Surrogate-model predictions for real and hypothetical materials.

According to ML-DFT-r2SCAN, Zn2CoNiPt (R-3m) has a ħω_p of 5.2 eV. According to ML-r2SCAN+U, the (110) surface of nickel tin oxide (NiSn2O5) (Cc) (from the bulk band edges) has an ionization energy of 7.1 eV. According to ML-r2SCAN+rVV10, P21/c LaTaO4(001) on R-3m Bi3Se4(0001) (remark: this method failed a lab check) has a separation work of 0.4 J m-2. At the ML-r2SCAN+rVV10 level, amorphous hafnium tantalum scandium oxide (Hf0.79Ta0.13Sc0.08O2.025) (remark: a learned potential made the glass) shows a mass per unit volume of 9.0 g cm⁻³. According to an ML model of a dielectric-dependent hybrid + SOC, the KTaO3/La0.5Y0.5ScO3 heterojunction, (001) orientation, at the in-plane lattice constant of KTaO3 (remark: this method failed a lab check) has a conduction band step from KTaO3 to La0.5Y0.5ScO3 of 2.6 eV. According to ML-DFT-r2SCAN, Sc3AuZn2 (P4/mmm) has a ħω_p of 4.2 eV. At the ML-r2SCAN with HSE06 band edges level, a S atom occupying a Sn lattice site (S_{Sn}) in zinc tin oxide (Zn2SnO4) (Cmmm) (in the growth environment that most promotes this defect) (remark: further charges may be stable) shows a formation energy for E_F in the middle of the band gap of 1.5 eV. At the ML-r2SCAN+rVV10 level, NaCuSe2 (Pnnm) shows a κ_L (avg., isotopically pure, 300 K, r2SCAN-BTE) of 3 W/m·K. According to ML-r2SCAN+rVV10, silver zinc gallium selenide (AgZnGaSe3) (I-42d) (remark: without LO-TO splitting) has a maximum zone-center phonon frequency (no LO-TO splitting) of 255 1/cm. At the ML-r2SCAN+rVV10 level, Sn2AsSe (R-3m) shows a predicted bandgap energy of 0.0 eV. According to ML-r2SCAN+rVV10, a NiAl(110) coating on Ti-terminated 211 MAX-type Ti2GaC(0001) (remark: this method failed a lab check) has an ideal work of separation (W_sep) of 4.2 J m-2. According to ML-DFT-r2SCAN, a-Te-Ge-Si-Al (26 at.% Ge, 25 at.% Si and 11 at.% Al, balance Te) (remark: a learned potential made the glass) has an ε(0) of 17. According to ML-r2SCAN+rVV10, the (312) surface of potassium indium selenide (KInSe2) (I4/mcm) (from the bulk band edges) has an ionization energy of 5.2 eV. According to ML-DFT-r2SCAN, a crystalline ZrYC2 gate on Al2O3 (remark: a learned potential made the glass) has a work of separation with slabs frozen at the interface geometry of 3.6 J m-2. At the ML-GW (G₀W₀@r2SCAN) level, Gd2SbO2 (I4/mmm) shows a predicted bandgap energy of 0.9 eV. At the ML-r2SCAN+rVV10 level, amorphous B82Si18 oxide (remark: a learned potential made the glass) shows a mass per unit volume of 2.0 g cm⁻³. At the ML-DFT-r2SCAN level, an amorphous SiO2–HfO2 dielectric stack incorporating a layer of Ba–Sr–O with cation fractions of 75% Ba and 25% Sr (remark: a learned potential made the glass; this method failed a lab check; the HfO2 is largely crystalline) shows a change in threshold voltage of -1.33 V. At the ML-r2SCAN+rVV10 level, SnSe monolayer contacted by Pb(100) shows an unrelaxed interfacial cleavage energy of 0.5 J m-2. According to ML-DFT-r2SCAN, Te dissolved in Al at 750 K has a grain boundary segregation free energy of -1.1 eV. According to ML-r2SCAN+rVV10, the Sr2Nb5O9(001)/hexagonal MoTe2(0001) interface, lattice match 2 (remark: this method failed a lab check) has a separation work of 0.8 J m-2. At the ML-r2SCAN+rVV10 with HSE06 band edges level, Rh(001) on Sr-ended SrSnO3(010) (orthorhombic perovskite structure) shows a barrier height Φ_Bn of 0.6 eV. According to ML-DFT-r2SCAN, KAsSeS (Cc) (remark: without LO-TO splitting) has a maximum zone-center phonon frequency (no LO-TO splitting) of 372 1/cm. According to ML-HSE06 + SOC, the InAlP (In content 56.25%)/AlAsSb (Sb content 68.75%) heterojunction, (001) orientation, at the in-plane lattice constant of GaAs (remark: this method failed a lab check) has a conduction band step from In0.5625Al0.4375P to AlAs0.3125Sb0.6875 of -0.2 eV. According to ML-DFT-r2SCAN, the (111) surface of scandium copper silicide (Sc3Cu4Si4) (Immm) has a vacuum work function of 4.2 eV. At the ML-r2SCAN+rVV10 level, TiS3 monolayer contacted by AuAl2(111) shows an unrelaxed interfacial cleavage energy of 1.7 J m-2. According to ML-r2SCAN with HSE06 band edges, a Nb atom occupying a Ti lattice site (Nb_{Ti}) in aluminum titanium oxide (Al2TiO5) (Cmcm) (in the growth environment that most promotes this defect) (remark: further charges may be stable) has a formation energy for E_F in the middle of the band gap of -0.1 eV. According to ML-DFT-r2SCAN, the (0001) surface of V2GaP (P63/mmc) has a vacuum work function of 4.7 eV. According to ML-r2SCAN+rVV10, the (110) surface of Y-Al-Ni compound Y3AlNi (Pm-3m) has a vacuum work function of 3.0 eV. At the ML-DFT-r2SCAN level, strontium osmium nitride (Sr3OsN3) (Cmcm) shows a predicted bandgap energy of 0.0 eV. At the ML-DFT-r2SCAN level, an amorphous SiO2–HfO2 dielectric stack incorporating a layer of Be–Nb–O with cation fractions of 75% Be and 25% Nb (remark: a learned potential made the glass; this method failed a lab check; the HfO2 is largely crystalline) shows a change in threshold voltage of 0.09 V. At the ML-DFT-r2SCAN level, a NbRu gate on HfSiO4 (remark: a learned potential made the glass; this method failed a lab check) shows a WF_eff of 4.3 eV. According to ML-DFT-r2SCAN, the Y-Ca-Zn compound YCaZn (P4/nmm) has a predicted bandgap energy of 0.0 eV.